Estimates, from a fitted model

For each compound: ML-estimated atomic volume [Å³]; ML-estimated Young's modulus [gigapascals]; ML-estimated shear modulus [gigapascals]
KCeO2: 17.75, 110, 42
As2PtS2O4: 17.08, 42, 17
La2MnBa4SbO12: 15.71, 140, 54
TmNi3Se2FO8 (Pmmn): 12.03, 130, 52
CrPd2SeO7: 13.97, 49, 19
Pb0.591Cd0.2493Zn0.0277Sr0.132F2: 15.48, 61, 24
CuH4C2Se2O2Cl (Pbca): 14.38, 20, 7.8
BaS2O5: 16.04, 34, 13